Estimated by a model fitted to DFT

| formula | symmetry | case | theory | result |
|---|---|---|---|---|
| 3C-SiC | F-43m | P on Si's site next to interstitial K | ML-estimated HSE06 | E_bind ((P_Si-Kᵢ)[2+] from P_Si[1+] + Kᵢ[1+], isolated defects minus complex) -0.51 eV |
| MgO | Fm-3m | Sb on Mg's site next to interstitial Cl | ML-predicted HSE06 | E_bind (neutral defects, isolated defects minus complex) 2.24 eV |
| zinc blende GaAs | - | Cu_Ga–Hf_Ga complex | ML-HSE06 | E_bind ((Cu_Ga-Hf_Ga)[1-] from Cu_Ga[2-] + Hf_Ga[1+], isolated defects minus complex) 0.64 eV |
| zinc blende InP | - | Cl_P–K_In complex | surrogate HSE06 | E_bind (neutral defects, isolated defects minus complex) 3.37 eV |
| wurtzite GaN | P6₃mc | Mn_Ga–S_N complex | ML-estimated HSE06 | E_bind (neutral defects, isolated defects minus complex) 2.45 eV |
| indium gallium zinc oxide InGaZnO₄ | P2/m | N_O–Zr_Zn complex, an ordered alloy | ML-predicted HSE06 | E_bind ((N_O-Zr_Zn)[1+] from N_O[1-] + Zr_Zn[2+], isolated defects minus complex) 1.13 eV |
| 2H-MoS₂ | - | Ge_Mo–Se_S complex | surrogate HSE06 | E_bind (neutral defects, isolated defects minus complex) -0.05 eV |
| beta-Si₃N₄ | P6₃/m | O_N–Ta_Si complex | ML-predicted HSE06 | E_bind ((O_N-Ta_Si)[0] from O_N[1-] + Ta_Si[1+], isolated defects minus complex) 2.11 eV |
| HfZrO4 | Pc | Cd on Hf's site next to Zr on Hf's site, an ordered alloy | ML-estimated HSE06 | E_bind ((Cd_Hf-Zr_Hf)[0] from Cd_Hf[0] + Zr_Hf[0], isolated defects minus complex) 0.16 eV |
| rutile TiO₂ | - | Hᵢ–Niᵢ complex | ML-HSE06 | E_bind (neutral defects, isolated defects minus complex) 0.09 eV |
| diamond cubic Si | Fd-3m | vacancy of Si next to interstitial Fe | ML-HSE06 | E_bind (EF at midgap, isolated defects minus complex) 1.96 eV |
| zinc blende Si₀.₅Ge₀.₅ | F4̄3m | Sb_Si–Hᵢ complex, an ordered alloy | ML-estimated HSE06 | E_bind (EF at the CBM, isolated defects minus complex) 0.55 eV |
| bixbyite In₂O₃ | Ia3̄ | F_O–Se_O complex | estimated HSE06 | E_bind ((F_O-Se_O)[3+] from F_O[1+] + Se_O[2+], isolated defects minus complex) -0.45 eV |
| cubic Sc2O3 | Ia-3 | C on O's site next to Zr on Sc's site | estimated HSE06 | E_bind (EF at midgap, isolated defects minus complex) 0.09 eV |
| HfO2 | Pca21 | La on Hf's site next to Re on Hf's site | ML-estimated HSE06 | E_bind ((La_Hf-Re_Hf)[6-] from La_Hf[1-] + Re_Hf[5-], isolated defects minus complex) -0.28 eV |
| wurtzite AlN | P6₃mc | C_N–Oᵢ complex | surrogate HSE06 | E_bind (EF at the CBM, isolated defects minus complex) -0.9 eV |
| monoclinic ZrO2 | P21/c | interstitial H next to interstitial N | ML-HSE06 | E_bind ((Hᵢ-Nᵢ)[0] from Hᵢ[1+] + Nᵢ[1-], isolated defects minus complex) 1.02 eV |
| hafnon (HfSiO₄) | - | As_O–Hᵢ complex | estimated HSE06 | E_bind (neutral defects, isolated defects minus complex) 4.59 eV |
| zinc blende ZnS | F4̄3m | Se_S–V_S complex | ML-HSE06 | E_bind ((Se_S-V_S)[2-] from Se_S[0] + V_S[2-], isolated defects minus complex) 0.3 eV |
| rutile SnO₂ | P4₂/mnm | P_O–Naᵢ complex | ML-estimated HSE06 | E_bind ((P_O-Naᵢ)[1+] from P_O[0] + Naᵢ[1+], isolated defects minus complex) 0.16 eV |
| alpha-quartz SiO2 | P3221 | Na on Si's site next to interstitial Cu | surrogate HSE06 | E_bind (neutral defects, isolated defects minus complex) 7.68 eV |
| zinc blende BN | - | As_N–Ca_B complex | ML-estimated HSE06 | E_bind (neutral defects, isolated defects minus complex) 1.05 eV |
| 2H-WS2 | P63/mmc | Cl on S's site next to Y on W's site | ML-predicted HSE06 | E_bind (EF at the VBM, isolated defects minus complex) 1 eV |
| zinc blende ZnSe | F4̄3m | Al_Zn–Ge_Zn complex | ML-predicted HSE06 | E_bind ((Al_Zn-Ge_Zn)[1+] from Al_Zn[1+] + Ge_Zn[0], isolated defects minus complex) 0.2 eV |
| theta-Al2O3 | C2/m | Be on Al's site next to interstitial H | surrogate HSE06 | E_bind ((Be_Al-Hᵢ)[1+] from Be_Al[0] + Hᵢ[1+], isolated defects minus complex) 0.4 eV |
| beta-Ga₂O₃ | C2/m | Ge_Ga–W_Ga complex | ML-predicted HSE06 | E_bind ((Ge_Ga-W_Ga)[2+] from Ge_Ga[1+] + W_Ga[1+], isolated defects minus complex) -0.37 eV |
| tetragonal GeO₂ | - | F_O–Nb_Ge complex | ML-estimated HSE06 | E_bind ((F_O-Nb_Ge)[2+] from F_O[1+] + Nb_Ge[1+], isolated defects minus complex) -0.4 eV |
| diamond-cubic Ge | Fd3̄m | Te_Ge–Hᵢ complex | ML-estimated HSE06 | E_bind ((Te_Ge-Hᵢ)[1+] from Te_Ge[2+] + Hᵢ[1-], isolated defects minus complex) 1.3 eV |
| cubic CdTe | - | Cu_Cd–Hf_Cd complex | estimated HSE06 | E_bind (EF at the VBM, isolated defects minus complex) 0.33 eV |
| cubic GaP | - | K_Ga–Clᵢ complex | surrogate HSE06 | E_bind (EF at the CBM, isolated defects minus complex) -0.07 eV |
| wurtzite BeO | P63mc | As on Be's site next to Mg on Be's site | ML-estimated HSE06 | E_bind ((As_Be-Mg_Be)[1-] from As_Be[1-] + Mg_Be[0], isolated defects minus complex) 0.43 eV |
| cubic boron monoarsenide | F-43m | Zn on the B site adjacent to Cl on the As site | ML-estimated HSE06 | E_bind (neutral defects, isolated defects minus complex) 2.67 eV |